ML estimates for possibly hypothetical materials (not first-principles results)

[ML-r²SCAN] MgNiBeSn (F-43m): electrical resistivity at 300 K = 18.9 μΩ·cm
[ML-r²SCAN] Al₆Sc₂La (P6₃/mmc, #194): electrical resistivity at 300 K = 33.8 μΩ·cm
[ML-PBEsol+SOC] Mo₃Hf₁₃N₃O₉ (Pma2, #28): electrical resistivity at 300 K = 39.4 μΩ·cm
[ML-r²SCAN] CaPt₇ (Immm, #71): electrical resistivity at 300 K = 19.1 μΩ·cm